Surrogate-model predictions

Task: estimate the estimated r²SCAN+rVV10 result for Pm-3n Nb3Pt(111) on P-3m1 SrMg2As2(0001) (remark: this method failed a lab check: work of separation).
Answer: work of separation W_sep 2.53 J/m²

Task: estimate the estimated r²SCAN+rVV10 result for Ag(111) on Sr-ended SrMoO3(001) (cubic perovskite structure) (remark: this method has passed no lab check, and failed one on pairs that react).
Answer: work of separation W_sep 1.06 J/m²

Q: What does estimated r²SCAN+rVV10 give for orthorhombic TiB(101)/hexagonal ZrNi3(10-11)?
A: The work of separation W_sep is 4.88 J/m².

Q: What does estimated r²SCAN+rVV10 give for LiTaO3(10−10) (lithium niobate structure) with a Zr(0001) overlayer (remark: this method failed a lab check: a work of adhesion's change between two substrates)?
A: The work of separation W_sep is 2.32 J/m².

Task: estimate the estimated r²SCAN+rVV10 result for cubic Mo3Al2C(100)/tetragonal Zr2Si(001).
Answer: work of separation W_sep 4.87 J/m²

Q: What does estimated r²SCAN+rVV10 give for cubic HoRh(100)/cubic Co(111)?
A: The work of separation W_sep is 3.84 J/m².

Task: estimate the estimated r²SCAN+rVV10 result for cubic Sr3SnO(110)/hexagonal Co(10-10).
Answer: work of separation W_sep 1.68 J/m²

Q: What does estimated r²SCAN+rVV10 give for orthorhombic CrB(021)/rhombohedral BaGeF6(01-12) (remark: this method failed a lab check: work of separation)?
A: The work of separation W_sep is 1.34 J/m².

Q: What does estimated r²SCAN+rVV10 give for P4/mbm Nb3B2(110) on Pmmn Ag3Sn(001)?
A: The work of separation W_sep is 3 J/m².

Task: estimate the estimated r²SCAN+rVV10 result for tetragonal ScVO4(101)/cubic YPtSb(110).
Answer: work of separation W_sep 1.37 J/m²

Task: estimate the estimated r²SCAN+rVV10 result for P63/mmc Cr2AlC(0001) on Pm-3n Mo3Si(100).
Answer: work of separation W_sep 5.08 J/m²

Q: What does estimated r²SCAN+rVV10 give for hexagonal MoN(10-10)/cubic PaAs(100)?
A: The work of separation W_sep is 2.88 J/m².

Q: What does estimated r²SCAN+rVV10 give for tetragonal PtS(112)/hexagonal MoTe2(0001)?
A: The work of separation W_sep is 0.67 J/m².

Task: estimate the estimated r²SCAN+rVV10 result for monoclinic TiO(001)/cubic CaF2(111) (remark: this method failed a lab check: work of separation).
Answer: work of separation W_sep 1.14 J/m²

Q: What does estimated r²SCAN+rVV10 give for tetragonal InPS4(100)/monoclinic SrAl4O7(100)?
A: The work of separation W_sep is 0.67 J/m².

Q: What does estimated r²SCAN+rVV10 give for Pnma Cr3C2(100) on P4/nmm NdOBr(001) (remark: this method failed a lab check: work of separation)?
A: The work of separation W_sep is 0.69 J/m².